Values estimated by a neural network (not simulated directly).

Q: What does ML-r²SCAN with HSE06 band edges give for a vacancy on the Ag sublattice in Ag2CdZn3Al2S8 in P1, #1 (optimal growth conditions for forming the defect) (remark: further charges may be stable)?
A: The formation energy with Fermi level in mid gap is 0.16 eV.

Task: estimate the ML-r²SCAN+rVV10 result for R32 Ni3Se2(01-12) on Pbam PbZrO3(001) (remark: this method failed a lab check).
Answer: work of separation 0.84 J/m²

Task: estimate the ML-r²SCAN+rVV10 result for the (20-1) surface of PbZn2Te4 in C2/c, #15.
Answer: surface energy 0.32 J/m2

Q: What does ML-DD-RSH-CAM give for Mn on Zn's site in Zn3WN4 in Pmn21 (remark: further charges may be stable)?
A: The transition level above valence band (+1/0) is 0.72 eV.

Task: estimate the ML-r²SCAN+rVV10 result for amorphous Al38Si28N24Ta10 oxide (remark: a learned potential made the glass).
Answer: density 3.49 g/cm³

Task: estimate the ML-r²SCAN+rVV10 with HSE06 band edges result for I4/mcm TiSb2(112) on P63/mmc GaSe(0001) (remark: this method failed a lab check).
Answer: electron barrier 0.58 eV

Task: estimate the ML-r2SCAN result for the (111) surface of PrH3 (praseodymium trihydride) in Fm-3m, #225.
Answer: work function 3.20 eV

Task: estimate the ML-HSE06 result for BaSc2Te2Se2 in Cccm, #66.
Answer: electronic permittivity 7.39

Task: estimate the ML-r2SCAN result for the (001) surface of YSc2GeC in P4/mmm, #123.
Answer: work function 2.79 eV

Task: estimate the ML-r²SCAN+rVV10 with HSE06 band edges result for Ge at the Sb position in Ca5Ga2Sb6 in Pbam, #55 (remark: further charges may be stable).
Answer: transition level above valence band (0/-1) 0.08 eV

Task: estimate the ML-r2SCAN result for Ca8RhSn2 in C2/m, #12.
Answer: bulk modulus 31.0 GPa

Q: What does ML-r2SCAN give for InZrN in P-4m2, #115?
A: The predicted band gap is 0.00 eV.

Q: What does ML-r²SCAN+rVV10 with HSE06 band edges give for Pnma NiSi(111) on Fd-3m C(100) (remark: this method failed a lab check)?
A: The electron barrier is 4.45 eV.

Q: What does ML-r²SCAN+rVV10 give for glassy Si14In13Se73 (remark: a learned potential made the glass)?
A: The Young's modulus is 16.9 GPa.

Task: estimate the ML-r²SCAN with HSE06's shift result for amorphous B42C41Zr17 oxynitride with 48% N (remark: a learned potential made the glass; this method failed a lab check).
Answer: predicted Tauc gap 3.62 eV

Q: What does ML-r2SCAN give for the (111) surface of Au3In in Pm-3m, #221?
A: The adsorption energy of Cl by r2SCAN is -0.54 eV.